Predictions of a model fitted to DFT (not calculations).

When the (012) surface of BaTi3Mo4At6Au2 (space group P-1) is calculated with ML-r2SCAN+rVV10, the surface energy γ is 0.33 J m-2.
When the (105) surface of Zr3Co8Sn (space group I4/mmm) is calculated with ML-DFT-r2SCAN, the surface energy γ is 2.10 J m-2.